Q: What does ML-r²SCAN give for Mg34Zn2Si15Pd19 (P4mm)?
A: The ΔEf is -0.5 eV/atom.

Q: What does ML-r2SCAN+U give for Al3 Ca5 Ga2 O20 Pr5 (P-1)?
A: The ΔEf is -3.3 eV/atom.

Task: estimate the ML-r²SCAN result for As2 Cd2 O5 Sc2 Sr3 (I4/mmm).
Answer: ΔEf -2.5 eV/atom

Task: estimate the ML-r2SCAN+rVV10 result for ZrO(OH)2 (P21/c).
Answer: ΔEf -2.4 eV/atom

Task: estimate the ML-r²SCAN result for B1 Sc6 Se5 (C2/m).
Answer: ΔEf -1.7 eV/atom

Task: estimate the ML-r2SCAN+rVV10 result for Hg2 Mo1 S2 Se6 W3 (P-3m1).
Answer: ΔEf -0.6 eV/atom

Q: What does ML-r²SCAN give for Al3AgHg2Pb3F18 (Pm)?
A: The ΔEf is -2.8 eV/atom.

Q: What does ML-r2SCAN+rVV10 give for C6H8N4S (C2/c)?
A: The ΔEf is 0.0 eV/atom.

Task: estimate the ML-r²SCAN result for As1 In3 S2 (Pmma).
Answer: ΔEf -0.5 eV/atom

Task: estimate the ML-r²SCAN result for Ca3 Cr2 Ga4 O15 Te1 (P-3m1).
Answer: ΔEf -2.3 eV/atom

Q: What does ML-r²SCAN give for Zn2Ga3Ge5 (zinc gallium germanide) (I4/mmm)?
A: The ΔEf is 0.2 eV/atom.

Q: What does ML-r²SCAN give for Sc2RhTe (scandium rhodium telluride) (Fm-3m)?
A: The ΔEf is -0.9 eV/atom.

Q: What does ML-r2SCAN+rVV10 give for ordered Sn0.75Si0.25S2 (P21/c)?
A: The ΔEf is -0.5 eV/atom.

Q: What does ML-r2SCAN+U+rVV10 give for Fe3 I4 Te1 (Pc)?
A: The ΔEf is -0.2 eV/atom.

Q: What does ML-r2SCAN+rVV10 give for C13H13ClFeN2O3 (P-1)?
A: The ΔEf is -0.2 eV/atom.

Task: estimate the ML-r²SCAN result for MgP2O3 (P-3m1).
Answer: ΔEf -1.9 eV/atom